Neural-network predictions (not first-principles results):

[ML-HSE06 on a learned potential's paths] MgTiPo3 [No. 14], Mg vacancy migration, ion charge: 2, path: the easiest: Em = 0.75 eV
[ML-HSE06 on a learned potential's paths] YCrO3 [No. 62], Y vacancy migration, ion charge: 3, path: the easiest: Em = 3.55 eV
[ML-HSE06 on a learned potential's paths] LaAlS3 [No. 221], S vacancy migration, ion charge: -2, path: the easiest: Em = 0.63 eV
[ML-r2SCAN on a learned potential's paths] Eu2SnS4 [No. 11], Eu vacancy migration, ion charge: 2, path: the easiest: Em = 1.22 eV
[ML-r2SCAN+rVV10 on a learned potential's paths] BaZnAl2S5 [No. 4], Al vacancy migration, ion charge: 2, path: the easiest: Em = 1.17 eV
[ML-HSE06 on a learned potential's paths] CaMgSiO4 [No. 46], O vacancy migration, ion charge: -2, path: the easiest: Em = 0.68 eV
[ML-r2SCAN on a learned potential's paths] Cu2(SbO4)F [No. 15], migration of the F interstitial, ion charge: -1, path: the easiest: Em = 0.47 eV
[ML-r2SCAN+rVV10 on a learned potential's paths] LiInSe2 [I-42d], Li migration by the interstitial mechanism, charge: 1, path: the easiest: Em = 0.46 eV